Surrogate-model predictions

formula	symmetry	system	functional	remark	result
sinoite (Si2N2O)	-	complex formed by the O vacancy and substitutional Li on the Si site	surrogate HSE06	-	binding energy of the complex ((Li_Si-V_O)′′ formed from Li_Si′′ + V_O^×, positive means attraction) 2.38 eV
InP	-	complex formed by Cl in an interstitial position and the P vacancy	estimated HSE06	-	binding energy of the complex (n-type limit, EF = Ec, positive means attraction) 1.1 eV
4H-SiC	-	complex formed by substitutional F on the C site and substitutional B on the Si site	estimated HSE06	-	binding energy of the complex (n-type limit, EF = Ec, positive means attraction) 1.25 eV
Cu2O	Pn-3m, No. 224	Mn hopping between interstitial positions, cuprite, q=+2	surrogate r2SCAN	-	migration barrier 0.44 eV
cubic diamond (C)	-	complex formed by substitutional Bi and substitutional Be	estimated HSE06	-	binding energy of the complex ((Be_C-Bi_C)^× formed from Be_C′ + Bi_C^•, positive means attraction) 3.96 eV
monoclinic HfO2	P21/c, No. 14	complex formed by substitutional Mg on the Hf site and substitutional Lu on the Hf site	ML-estimated HSE06	-	binding energy of the complex (Fermi level at the host's own trapped hole's level, positive means attraction) 0.64 eV
wurtzite ZnO	P63mc	Si on Zn's site next to interstitial F	ML-estimated HSE06	-	binding energy of the complex (n-type limit, EF = Ec, positive means attraction) 1.07 eV
alpha-Al2O3	R-3c, No. 167	complex formed by F in an interstitial position and substitutional P on the Al site	ML-predicted HSE06	shallow levels aren't counted	(1+/2+) defect level above the top of the valence band 0.79 eV
Y3Al5O12	Ia-3d, No. 230	Co hopping between interstitial positions, garnet, q=+2	ML-estimated r2SCAN	-	migration barrier 0.73 eV
monoclinic ZrO2	-	complex formed by F in an interstitial position and the Zr vacancy	ML-predicted HSE06	-	binding energy of the complex (neutral pair from neutral constituents, positive means attraction) 0.59 eV
Si	-	complex formed by H in an interstitial position and substitutional Mg	estimated HSE06	shallow levels aren't counted	(0/1+) defect level above the top of the valence band 0.18 eV
HfZrO4	Pc, No. 7	complex formed by substitutional Si on the Zr site and substitutional Ga on the Hf site, alloy in an ordered configuration	surrogate HSE06	-	binding energy of the complex ((Ga_Hf-Si_Zr)′′′ formed from Ga_Hf′ + Si_Zr′′, positive means attraction) 0.18 eV
zircon-type ZrSiO4	-	complex formed by Li in an interstitial position and substitutional N on the O site	ML-HSE06	-	binding energy of the complex ((N_O-Li_i)^•• formed from N_O^• + Li_i^•, positive means attraction) -0.11 eV
GaN	-	complex formed by Cu in an interstitial position and substitutional S on the N site	ML-predicted HSE06	-	binding energy of the complex (neutral pair from neutral constituents, positive means attraction) 0.91 eV
diamond-cubic Ge	Fd-3m	interstitial F next to interstitial Li	surrogate HSE06	-	binding energy of the complex (neutral pair from neutral constituents, positive means attraction) 1.3 eV
zinc-blende GaAs	F-43m	Ga on As's site next to Mg on Ga's site	surrogate HSE06	-	binding energy of the complex (p-type limit, EF = Ev, positive means attraction) 0.84 eV
SiO2	P3221, No. 154	Se hopping between interstitial positions, α-quartz, q=+1	ML-predicted r2SCAN	-	migration barrier 0.5 eV
Sc2O3	Ia-3, No. 206	Co hopping between interstitial positions, bixbyite, q=0	ML-predicted r2SCAN	-	migration barrier 0.73 eV
h-BN	-	complex formed by Ni in an interstitial position and substitutional Se on the N site	surrogate HSE06	shallow levels aren't counted	(1-/0) defect level below the bottom of the conduction band 1.48 eV
BAs	F-43m, No. 216	Mn hopping between interstitial positions, zinc-blende, q=0	surrogate r2SCAN	-	migration barrier 1.22 eV
La2O3	P-3m1, No. 164	Ag hopping between interstitial positions, hexagonal, q=0	ML-HSE06	-	migration barrier 0.61 eV
beta-Si3N4	P63/m, No. 176	complex formed by substitutional Zn on the Si site and substitutional B on the Si site	ML-HSE06	shallow levels aren't counted	(2-/1-) defect level above the top of the valence band 1.53 eV
InGaZnO4	P2/m, No. 10	complex formed by substitutional Re on the In site and a Ga antisite on the Zn site, alloy in an ordered configuration	ML-HSE06	shallow levels aren't counted	(3+/4+) defect level below the bottom of the conduction band 1.57 eV
rutile TiO2	P42/mnm, No. 136	complex formed by Fe in an interstitial position and the O vacancy	ML-predicted HSE06	shallow levels aren't counted	(1+/2+) defect level above the top of the valence band 3 eV
2H-WSe2	P63/mmc, No. 194	complex formed by substitutional Si on the W site and substitutional Ga on the W site	ML-HSE06	-	binding energy of the complex (n-type limit, EF = Ec, positive means attraction) -1.39 eV
In2O3	Ia-3, No. 206	diffusion of O-site N via O vacancies, bixbyite, q=-1	estimated r2SCAN	-	migration barrier 2.38 eV
cubic Y2O3	-	complex formed by substitutional P on the O site and substitutional Ba on the Y site	ML-estimated HSE06	-	binding energy of the complex ((Ba_Y-P_O)^•• formed from Ba_Y′ + P_O^•••, positive means attraction) 1.58 eV
beta-Ga2O3	C2/m	Fe on Ga's site next to interstitial Cl	ML-HSE06	-	binding energy of the complex ((Fe_Ga-Cl_i)^• formed from Fe_Ga^× + Cl_i^•, positive means attraction) 0.2 eV
CdTe	F-43m	B migration by the vacancy mechanism, zinc-blende, on Cd's site, paired with a vacancy of Cd, charge -1	estimated r2SCAN	-	migration barrier 2.07 eV
ZnS	F-43m, No. 216	W hopping between interstitial positions, zinc-blende, q=0	ML-estimated r2SCAN	-	migration barrier 1.24 eV
rhombohedral LaAlO3	R-3c	Al on La's site next to W on La's site	ML-estimated HSE06	-	binding energy of the complex ((Al_La-W_La)^••• formed from Al_La^× + W_La^•••, positive means attraction) 0.46 eV
ZnSe	-	Cr hopping between interstitial positions, q=+1	ML-HSE06	-	migration barrier 0.5 eV